Surrogate-model predictions

ScPd3(100) on an IrAs3(100) substrate; estimated r2SCAN+rVV10 (remark: this method failed a lab check: work of separation); work of separation: 2.55 J/m^2